Cd3GeTe4 [I-42m], interstitial S by ML-r²SCAN+rVV10, against HSE06's band edges → energy separation between the deepest defect level and the nearest band edge 0.303 eV
PtCuNSe₂ [Cmc2₁] by ML-r2SCAN → small-sphere absorption in water over the 400–700 nm range 14.7 μm²/μm³
Fe₆GaPt₂ intermetallic [Immm] by ML-r2SCAN → 33 component of the elastic stiffness tensor in Voigt notation 253 GPa
Y3Cu9Sn2 [Immm] by ML-r2SCAN → plasmonic figure of merit −ε′/ε″ at 633 nm 0.49
lanthanum niobium tin germanide (La₃Nb₂Sn₂Ge₄) [P4/m] by ML-r2SCAN → ħω_p (max) 2.52 eV
La₃In₂ intermetallic [C2/c] by ML-r2SCAN → small-sphere absorption in water over the 700–1350 nm range 4.89 μm²/μm³
MoInTlCsF₈ [P1̄] by ML-r²SCAN+U+rVV10 shifted to the HSE06 gap → birefringence at a wavelength of 589 nm 0.041
cesium barium titanium sulfide (Cs₂BaTiS₅) [P2₁] by ML-r²SCAN+rVV10 and r²SCAN → maximum longitudinal piezoelectric modulus e 0.16 C/m2
PdAu2Si2Se6 [P21/m] by ML-HSE06 → predicted E_g^dir 1.81 eV
magnesium platinum oxide (Mg₂PtO₄) [Cmmm], (201) surface plane, from the bulk band edges by ML-HSE06 → electron affinity χ 2.71 eV
CuZn₂P₂O₈(011) surface [P1̄], from the bulk band edges by ML-r2SCAN → electron affinity χ 5.03 eV
NiPt5Ag [P4/mmm] by ML-r2SCAN → ε_2^inter(0.5 eV) 129
FeNiGaCu intermetallic [F4̄3m] by ML-r2SCAN → ε_2^inter(1.25 eV) 17.9
TmPd₄Al₈ intermetallic [I4/mmm] by ML-r2SCAN → modulus of elasticity 198 GPa
RhGeIn [F4̄3m] by ML-r2SCAN → CIE 1976 lightness 75.1
Ba₂GaMg₄In₃ intermetallic [P4̄m2] by ML-r2SCAN → Poisson's ratio (μ) 0.272